Q: What does ML-r2SCAN+rVV10 with HSE06 band edges give for Fd-3m LuRh2(100) on Cc Cu2SnS3(010) (remark: this method failed a lab check)?
A: The n-type Schottky barrier is -0.05 eV.

Q: What does ML-r2SCAN+rVV10 with HSE06 band edges give for Pm-3m HoRh(110) on Fdd2 Ba3P4(010) (remark: this method failed a lab check; 4f levels left out)?
A: The n-type Schottky barrier is 0.19 eV.

Q: What does ML-r2SCAN+rVV10 with HSE06 band edges give for Ca4Bi2O (001) with a Ru2Si (100) overlayer (remark: this method failed a lab check)?
A: The n-type Schottky barrier is 0.71 eV.

Q: What does ML-r2SCAN+rVV10 with HSE06 band edges give for Y6WO12 (01-12) with a TiN (100) overlayer (remark: this method failed a lab check)?
A: The n-type Schottky barrier is 0.51 eV.

Task: estimate the ML-r2SCAN+rVV10 with HSE06 band edges result for Cu3NbSe4 (110) with a Nb (110) overlayer (remark: this method failed a lab check).
Answer: n-type Schottky barrier 0.69 eV

Q: What does ML-r2SCAN+rVV10 with HSE06 band edges give for P6/mmm TaB2(0001) on I-43d Th3P4(100) (remark: this method failed a lab check)?
A: The n-type Schottky barrier is -0.16 eV.

Task: estimate the ML-r2SCAN+rVV10 with HSE06 band edges result for AgGaTe2 (110) with a PtSi (100) overlayer (remark: this method failed a lab check).
Answer: n-type Schottky barrier 0.58 eV

Q: What does ML-r2SCAN+rVV10 with HSE06 band edges give for Fm-3m Co2FeGa(111) on I-42d CuAlS2(101) (remark: this method failed a lab check)?
A: The n-type Schottky barrier is 1.72 eV.

Q: What does ML-r2SCAN+rVV10 with HSE06 band edges give for CdCN2 (01-12) with a WN (10-10) overlayer (remark: this method failed a lab check)?
A: The n-type Schottky barrier is 2.10 eV.

Q: What does ML-r2SCAN+rVV10 with HSE06 band edges give for Fm-3m Al(100) on Cmcm Ta3N5(001) (remark: this method failed a lab check)?
A: The n-type Schottky barrier is 0.12 eV.

Q: What does ML-r2SCAN+rVV10 with HSE06 band edges give for ZnSb2O6 (100) with an Au (111) overlayer, coincidence cell 3 (remark: this method failed a lab check)?
A: The n-type Schottky barrier is -0.11 eV.

Task: estimate the ML-r2SCAN+rVV10 with HSE06 band edges result for I41md TaP(001) on F-43m BAs(100) (remark: this method failed a lab check).
Answer: n-type Schottky barrier 1.42 eV

Task: estimate the ML-r2SCAN+rVV10 with HSE06 band edges result for tetragonal GeO2 (100) with a bcc W (100) overlayer, coincidence cell 2 (remark: this method failed a lab check).
Answer: n-type Schottky barrier 0.07 eV

Q: What does ML-r2SCAN+rVV10 with HSE06 band edges give for Sc2O2S (0001) with a Zr5Te4 (110) overlayer (remark: this method failed a lab check)?
A: The n-type Schottky barrier is 0.45 eV.

Q: What does ML-r2SCAN+rVV10 with HSE06 band edges give for CdZnTe2 (001) [zincblende (100)] with a bcc W (100) overlayer (remark: this method failed a lab check)?
A: The n-type Schottky barrier is 0.71 eV.

Q: What does ML-r2SCAN+rVV10 with HSE06 band edges give for Zn2SiO4 (21-31) with a Pt (100) overlayer (remark: this method failed a lab check)?
A: The n-type Schottky barrier is 2.16 eV.

Task: estimate the ML-r2SCAN+rVV10 with HSE06 band edges result for Te (10-10) with a CuS2 (100) overlayer (remark: this method failed a lab check).
Answer: n-type Schottky barrier 0.53 eV

Task: estimate the ML-r2SCAN+rVV10 with HSE06 band edges result for rhombohedral LaAlO3 (10-14) with a Ru2Si (001) overlayer (remark: this method failed a lab check).
Answer: n-type Schottky barrier 1.50 eV

Task: estimate the ML-r2SCAN+rVV10 with HSE06 band edges result for Pm-3m Ni3Ge(110) on Cmce BaSiN2(010) (remark: this method failed a lab check).
Answer: n-type Schottky barrier 2.64 eV

Q: What does ML-r2SCAN+rVV10 with HSE06 band edges give for ZnIn2Se4 (100) with a TaB2 (10-12) overlayer (remark: this method failed a lab check)?
A: The n-type Schottky barrier is 0.57 eV.

Q: What does ML-r2SCAN+rVV10 with HSE06 band edges give for KLaO2 (10-14) with a NbSe2 (0001) overlayer (remark: this method failed a lab check)?
A: The n-type Schottky barrier is 4.24 eV.

Task: estimate the ML-r2SCAN+rVV10 with HSE06 band edges result for ThSiO4 (110) with a Hf (10-10) overlayer (remark: this method failed a lab check).
Answer: n-type Schottky barrier 1.62 eV

Task: estimate the ML-r2SCAN+rVV10 with HSE06 band edges result for Fm-3m Pt(111) on P-62m CaP(10-10) (remark: this method failed a lab check).
Answer: n-type Schottky barrier 0.49 eV

Task: estimate the ML-r2SCAN+rVV10 with HSE06 band edges result for Fm-3m Co(111) on Im-3 IrSb3(110) (remark: this method failed a lab check).
Answer: n-type Schottky barrier 0.73 eV